At the ML-r2SCAN level, Y11Ni60C6 (Im-3m, No. 229) shows a resistivity ρ at 300 K of 49 μΩ cm.
At the ML-r2SCAN level, the (001) surface of Sr3SiP4 (Pnma) shows a surface energy per unit area of 0.60 J/m^2.
According to ML-r2SCAN+U, the (102) surface of PuTcF7 (P21) has a surface energy per unit area of 0.57 J/m^2.
According to ML-r2SCAN+rVV10, zirconium oxynitride glass (N/(N+O) = 0.43) (remark: a learned potential made the glass) has a mass per unit volume of 5.59 g/cm^3.
According to ML-r2SCAN+U+rVV10, LaPu2F11 (Ibam, No. 72) has a hole effective mass of 25.9 m_0.
According to ML-r2SCAN+rVV10 with HSE06 band edges, the point defect In_Ag in Ag2In2Te3S (C2, No. 5) (in the growth that favours it most) (remark: further charges may be stable) has a midgap formation energy of 0.80 eV.
At the ML-r2SCAN+rVV10 level, double-layer Ir2CS2 (remark: this method failed a lab check) shows a work of adhesion of 0.444 J/m^2.
At the ML-HSE06 level, Sr2Ti6O13 (C2/m, No. 12) shows an ε_inf of 5.83.
According to ML-r2SCAN+rVV10, C13H11AgClN3 (P-1, No. 2) (at 300 K) has a lattice thermal conductivity without isotope scattering of 1.15 W/(m·K).
According to ML-r2SCAN+rVV10, KCuTe3 (P21/m, No. 11) (remark: without LO-TO splitting) has a top zone-centre optical mode of 190 cm^-1.
According to ML-HSE06 with spin–orbit coupling, the InAs/Al0.6875Ga0.3125As0.4375Sb0.5625 interface, strained to GaSb (001) (remark: this method failed a lab check) has a band offset CBM(second layer) − CBM(first layer) of 1.15 eV.
At the ML-r2SCAN level, the (011) surface of LaPtGe (Pnma) shows a workfunction of 2.47 eV.